Surrogate-model predictions

Within ML-estimated r²SCAN+rVV10, cubic PbTe(100) on a rhombohedral MoS₂(0001) substrate is found to have a work of separation of 0.35 J/m².

Within ML-estimated r²SCAN+rVV10, tetragonal KInTe₂(100) on a hexagonal Si₃N₄(101̄0) substrate is found to have a work of separation of 0.73 J/m².

Within ML-estimated r²SCAN+rVV10, Bi(0001) on ZrO2(110) (polar orthorhombic hafnia structure) (remark: this method failed a lab check: a work of adhesion's change between two substrates) is found to have a work of separation of 0.48 J/m².

Within ML-estimated r²SCAN+rVV10, Fm-3m Al(100) on P63/m Ti3Se4(10-10) is found to have a work of separation of 1.35 J/m².

Within ML-estimated r²SCAN+rVV10, tetragonal MoO₂(100) on a cubic Rb₂S(110) substrate (remark: this method failed a lab check: work of separation) is found to have a work of separation of 0.56 J/m².

Fd-3m LaRh2(100) on P6/mmm NdGa2(10-12) was studied in ML-estimated r²SCAN+rVV10, where its work of separation equals 3.14 J/m².

fcc Cu(110) on a MgCu2-type ScNi₂(100) substrate was studied in ML-estimated r²SCAN+rVV10, where its work of separation equals 3.88 J/m².

NaCl-type InTe(100) on a monoclinic Ta₂Se₃(101̄) substrate was studied in ML-estimated r²SCAN+rVV10, where its work of separation equals 0.47 J/m².

Within ML-estimated r²SCAN+rVV10, hexagonal MoP(101̄1) on a rhombohedral RbTmS₂(101̄4) substrate (remark: this method failed a lab check: work of separation) is found to have a work of separation of 1.24 J/m².

orthorhombic WP₂(111) on a face-centered cubic Pt(111) substrate was studied in ML-estimated r²SCAN+rVV10, where its work of separation equals 3.56 J/m².

Within ML-estimated r²SCAN+rVV10, Fm-3m Ni(111) on Cmcm NbB(001) is found to have a work of separation of 4.3 J/m².

Within ML-estimated r²SCAN+rVV10, hexagonal Tm(0001) on a tetragonal Zr₂Ni(101) substrate is found to have a work of separation of 2.89 J/m².